Machine-learning estimates, not calculations

CsCl-type NdHg(100)/cubic Ir(111) by ML-estimated r2SCAN+rVV10 → work of separation (WoS) 3.94 J/m^2
P63/mmc Lu(10-10) on Fm-3m NaF(100) by ML-estimated r2SCAN+rVV10 (remark: this method failed a lab check: work of separation) → work of separation (WoS) 0.78 J/m^2
orthorhombic PtGe2(010)/tetragonal CsAgO(110) by ML-estimated r2SCAN+rVV10 (remark: this method failed a lab check: work of separation) → work of separation (WoS) 0.54 J/m^2
tetragonal CuGaS2(110)/β-PbF2(110) by ML-estimated r2SCAN+rVV10 → work of separation (WoS) 0.51 J/m^2
orthorhombic YGe3(001)/trigonal Ac2O3(0001) by ML-estimated r2SCAN+rVV10 (remark: this method failed a lab check: work of separation) → work of separation (WoS) 1.47 J/m^2
hexagonal Re(10-10)/tetragonal AcOCl(001) by ML-estimated r2SCAN+rVV10 (remark: this method failed a lab check: work of separation) → work of separation (WoS) 0.86 J/m^2
I4/mmm Bi2O2Se(101) on I4/mcm RbN3(101) by ML-estimated r2SCAN+rVV10 → work of separation (WoS) 0.38 J/m^2
rutile RuO2(110)/rhombohedral HgIn(10-14) by ML-estimated r2SCAN+rVV10 → work of separation (WoS) 1.62 J/m^2
α-MoB(001)/pyrite-type PdSb2(110) by ML-estimated r2SCAN+rVV10 → work of separation (WoS) 2.44 J/m^2
monoclinic Ti8Se3(001)/cubic TiIr3(110) by ML-estimated r2SCAN+rVV10 → work of separation (WoS) 4.78 J/m^2
hexagonal Pd2Si(10-10)/cubic MgPd(110) by ML-estimated r2SCAN+rVV10 → work of separation (WoS) 2.76 J/m^2
I4/mmm Na2HgO2(110) on P63mc BeO(11-20) by ML-estimated r2SCAN+rVV10 → work of separation (WoS) 1.13 J/m^2
Fm-3m HfB12(110) on Fddd Sc2S3(001) by ML-estimated r2SCAN+rVV10 (remark: this method failed a lab check: work of separation) → work of separation (WoS) 1.77 J/m^2
hexagonal CaIn2P2(10-10)/tetragonal Pb2ZrTiO6(110) [perovskite (100)] by ML-estimated r2SCAN+rVV10 → work of separation (WoS) 0.64 J/m^2
Ir(111) on SiO2(110) (rutile structure) by ML-estimated r2SCAN+rVV10 (remark: this method failed a lab check: a work of adhesion's change between two substrates) → interfacial cleavage energy 0.82 J/m^2
tetragonal MoSi2(110)/trigonal SrMg2Sb2(0001) by ML-estimated r2SCAN+rVV10 (remark: this method failed a lab check: work of separation) → work of separation (WoS) 1.53 J/m^2